Properties predicted by machine learning for known or invented materials (not simulated directly)

When monoclinic CaYAgTe3 in P2_1/m is calculated with ML-HSE06, the estimated lowest direct bandgap including spin-orbit interaction is 1.05 eV.

When trigonal VAgSeS in P3m1 is calculated with ML-r2SCAN, the ab-plane hole mass is 2.29 m0.